A fitted model's guesses for known or invented materials:

Calculations on SrY3MgAlO8 (space group P-1) with ML-r2SCAN yield an electronic permittivity of 3.81.

With ML-r2SCAN and r2SCAN+rVV10, we obtain for Rb₂Hg₃Sb₂Se₇ (space group P-1) an electronic permittivity of 6.90.

Calculations on K₂AcBiTe₄ (space group P2/m) with ML-HSE06 yield an electronic permittivity of 7.22.

With ML-HSE06, we obtain for ZnMg₁₄GeO₁₆ (space group Pmmm) an electronic permittivity of 3.37.

With ML-r2SCAN, we obtain for MgScFe₂Br₃O₁₅ (space group P-43m) an electronic permittivity of 3.95.

With ML-HSE06, we obtain for TiV4Ag4Pb3O20 (space group P21/m) an electronic permittivity of 4.75.

With ML-r2SCANh, we obtain for SiAs2O7 (space group P21) an electronic permittivity of 2.88.

With ML-r2SCAN, we obtain for ordered CsRb₁.₅K₀.₅TaS₄ (space group R3) an electronic permittivity of 3.26.

Calculations on Ba₂BiAlTe₂Se₃ (space group Pnma) with ML-r2SCAN yield an electronic permittivity by r2SCAN of 7.22.

With ML-HSE06, we obtain for GdAc₅O₈ (space group Cm) an electronic permittivity of 5.27.

Calculations on Ba₇PrAl₁₇CdO₃₅ (space group P2₁2₁2₁) with ML-HSE06 yield an electronic permittivity of 2.89.

With ML-r2SCAN, we obtain for C₈H₁₂NNaO₁₀ (space group P-1) an electronic permittivity of 2.68.

With ML-r2SCAN+U and HSE06, we obtain for GdSiV3O11 (space group R3) an electronic permittivity of 3.54.

With ML-HSE06, we obtain for Y₂SeO₆ (space group C2/c) an electronic permittivity of 3.57.

With ML-r2SCAN, we obtain for Rb₉Ti₂O₉ (space group Pm) an electronic permittivity by r2SCAN of 2.89.

Calculations on Li₂Ga₇Ag₂Ge₃Se₁₁ (space group Pm) with ML-HSE06 yield an electronic permittivity of 7.54.

With ML-HSE06, on the structure from r2SCAN+U, we obtain for CuTcO4 (space group Cmcm) an electronic permittivity of 7.83.

Calculations on BiAuS₂ (space group C2/c) with ML-r2SCAN yield an electronic permittivity by r2SCAN of 8.9.

Calculations on NaTbHf₂O₆ (space group P-31m) with ML-r2SCAN0 yield an electronic permittivity of 3.16.

Calculations on Tl₂NpPuS₄ (space group Cmcm) with ML-r2SCAN yield an electronic permittivity of 7.89.

With ML-HSE06, we obtain for La₂Fe₃CoF₁₄ (space group C222) an electronic permittivity of 2.29.

Calculations on V4Cr2O7 (space group Cmce) with ML-r2SCAN+U and HSE06 yield an electronic permittivity of 6.15.

Calculations on Hg₃PSe₄I (space group C222) with ML-r2SCAN and r2SCAN+rVV10 yield an electronic permittivity of 8.02.

With ML-HSE06, on the structure from r2SCANh, we obtain for CaMgSn (space group Fm-3m) an electronic permittivity in HSE06 of 15.7.